Surrogate-model predictions

{"formula": "m-HfO₂", "case": "K_Hf-V_Hf", "xc": "surrogate DFT-HSE06", "binding energy (positive if they attract) (K_Hf(-3) + v_Hf(-4) → K_Hf–v_Hf(-7)) [eV]": -1.08}